Approximate values from a learned model for known or invented materials (not first-principles results).

According to ML-r2SCAN, apatite-type Sr5(AsO4)3Cl has a hole effective mass mh* of 7.7 m0.